# Surrogate-model predictions (not calculations)

formula & method & remark & interfacial work of separation [J/m2] \\
\hline
hexagonal Ni$_{3}$N(0001) grown on cubic CaTe(100) & ML-r2SCAN+rVV10 & this method failed a lab check & 1.5 \\